Properties predicted by machine learning:

When CoNiSb4 (space group P2/m, monoclinic) is calculated with ML-r2SCAN meta-GGA, the formation enthalpy is -0.1 eV/atom. We ran ML-r2SCAN+rVV10 on RbZnAs (space group P6_3/mmc, hexagonal) (300 K) and found that its κ_lat without phonon-isotope scattering is 4 W/(m K). We ran ML-r2SCAN+rVV10 with HSE06 band edges on cubic SrCl2 (111)/monoclinic Bi2Se3O10 (100) and found that its valence band offset of SrCl2 with respect to Bi2Se3O10 is 0.6 eV. We ran ML-r2SCAN+rVV10 on K3NpSe4 (space group P-1, triclinic) and found that its shear elastic modulus is 12 GPa. When a BaSnO3/KNbO3 heterostructure, coherently strained to (001)-oriented PbHfO3 is calculated with an ML model of a dielectric-dependent hybrid+SOC (remark: this method failed a lab check), the conduction band offset of KNbO3 with respect to BaSnO3 is 0.1 eV. When oxygen diffusion via vacancies in Ti17O32 (space group Imm2, orthorhombic) (path: the easiest) is calculated with ML-r2SCAN on a learned potential's paths, the diffusion barrier is 1.0 eV. When amorphous Fe57P22Co16Ta5 is calculated with ML-r2SCAN meta-GGA (remark: a learned potential made the glass), the energy of formation is -0.2 eV/atom. When a magnesium-on-gallium antisite in AgMg2GaTe4 (space group I-42m, tetragonal) (growth conditions most conducive to defect formation) is calculated with ML-r2SCAN+rVV10 with HSE06 band edges (remark: further charges may be stable), the defect formation energy at mid-gap is 0.2 eV. We ran ML-r2SCAN, quasi-harmonic to first order on Bi3As (space group P4_2/n, tetragonal) and found that its average linear CTE at room temperature (r2SCAN) is 13 10⁻⁶/K. When Tb5TeSe5 (space group C2/m, monoclinic) is calculated with ML-r2SCAN meta-GGA, the room-temperature resistivity is 36 micro-ohm cm. We ran ML-HSE06+SOC on an InAs/InAs1−xPx (x = 0.625) heterostructure, coherently strained to (001)-oriented InAs0.1875P0.8125 (remark: this method failed a lab check) and found that its valence band offset of InAs with respect to InAs0.375P0.625 is 0.3 eV. When AsSiGe (space group R-3m, rhombohedral) is calculated with ML-r2SCAN+D4, the Tr(κL)/3 of the isotopically pure material at room temperature (BTE, r2SCAN functional) is 43 W/(m K). We ran ML-r2SCAN with HSE06's shift on amorphous Hf71K21Ti8 oxide (remark: a learned potential made the glass; this method failed a lab check) and found that its estimated optical band gap Eg from the Tauc plot is 4.6 eV. When a Fe2Ni2Ir(20-1) slab (space group C2/m, monoclinic) is calculated with ML-RPBE, the Ead of O using RPBE is -0.1 eV. We ran ML-r2SCAN meta-GGA on Ge in the Cu matrix (T = 900 K) and found that its Gibbs free energy of grain boundary segregation is -0.4 eV. When IrSiO4 (space group I-4, tetragonal) is calculated with ML-r2SCAN, quasi-harmonic to first order, the average linear CTE at room temperature (r2SCAN) is 7 10⁻⁶/K.